Surrogate-model predictions

According to ML-r2SCAN+rVV10, monoclinic Ni5Ge3(110)/tetragonal BaAu2O4(100) (remark: this method failed a lab check: work of separation) has a work of separation W_sep of 2.77 J/m².

According to ML-r2SCAN+rVV10, P6/mmm YCo5(10-10) on P6322 Ni3N(10-11) has a work of separation W_sep of 4.09 J/m².

At the ML-r2SCAN+rVV10 level, Im-3m Na(100) on Pm-3m SrTiO3(110) (remark: this method failed a lab check: work of separation) shows a work of separation W_sep of 0.77 J/m².

According to ML-r2SCAN+rVV10, cubic Ti2C(100)/tetragonal FePt(001) has a work of separation W_sep of 4.06 J/m².

According to ML-r2SCAN+rVV10, hexagonal Nb3Se4(10-10)/tetragonal TiAlN2(001) [rock salt (100)] has a work of separation W_sep of 1.63 J/m².

At the ML-r2SCAN+rVV10 level, tetragonal WSi2(001)/cubic MgAu(111) shows a work of separation W_sep of 2.3 J/m².

At the ML-r2SCAN+rVV10 level, rhombohedral LiCoO2(10-14)/cubic Si(100) shows a work of separation W_sep of 1.99 J/m².

According to ML-r2SCAN+rVV10, cubic AgCl(100)/hexagonal MgTe(10-10) has a work of separation W_sep of 0.72 J/m².

At the ML-r2SCAN+rVV10 level, the Ba(110)/VN(001) (rock salt structure) interface (remark: this method has passed no lab check, and failed one on pairs that react) shows a work of separation W_sep of 1.33 J/m².

According to ML-r2SCAN+rVV10, cubic AlP(111)A/trigonal Ag2BaS2(0001) has a work of separation W_sep of 1.03 J/m².

At the ML-r2SCAN+rVV10 level, hexagonal WC(11-20)/hexagonal Mg(10-11) shows a work of separation W_sep of 2.66 J/m².

According to ML-r2SCAN+rVV10, P4/mmm MnGa(001) on P42/n Zr3Si(100) has a work of separation W_sep of 3.51 J/m².

At the ML-r2SCAN+rVV10 level, cubic NbRuSb(110)/tetragonal InGaSb2(100) [zincblende (110)] shows a work of separation W_sep of 2.2 J/m².

According to ML-r2SCAN+rVV10, rhombohedral InGaZnO4(11-20)/tetragonal Bi2O2Se(103) has a work of separation W_sep of 1.03 J/m².

At the ML-r2SCAN+rVV10 level, P63/mmc Mg(10-11) on P42/mnm FeF2(101) (remark: this method failed a lab check: work of separation) shows a work of separation W_sep of 1.74 J/m².

At the ML-r2SCAN+rVV10 level, tetragonal TmOI(001)/cubic CaO(100) shows a work of separation W_sep of 0.3 J/m².

At the ML-r2SCAN+rVV10 level, the Al(001)/LiAlO2(100) (γ-LiAlO2 structure) interface (remark: this method failed a lab check: a work of adhesion's change between two substrates) shows a work of separation W_sep of 0.37 J/m².

At the ML-r2SCAN+rVV10 level, tetragonal PbF4(001)/cubic ScF3(100) shows a work of separation W_sep of 0.75 J/m².

According to ML-r2SCAN+rVV10, hexagonal Cd(0001)/cubic LuIr2(111) has a work of separation W_sep of 2.64 J/m².

According to ML-r2SCAN+rVV10, Pm-3n Mo3Si(100) on P-31m CdAs2O6(10-12) (remark: this method failed a lab check: work of separation) has a work of separation W_sep of 3.19 J/m².

According to ML-r2SCAN+rVV10, orthorhombic Ba2ZnAs2(010)/trigonal MgBr2(0001) has a work of separation W_sep of 0.34 J/m².

At the ML-r2SCAN+rVV10 level, Fm-3m Cu(111) on Fm-3m CaF2(110) (remark: this method failed a lab check: work of separation) shows a work of separation W_sep of 0.47 J/m².

According to ML-r2SCAN+rVV10, Fm-3m Pt(111) on R-3m Ba3Nb2O8(0001) (remark: this method failed a lab check: work of separation) has a work of separation W_sep of 0.57 J/m².

At the ML-r2SCAN+rVV10 level, cubic Ir(100)/cubic TiNiSn(110) (remark: this method failed a lab check: work of separation) shows a work of separation W_sep of 5.05 J/m².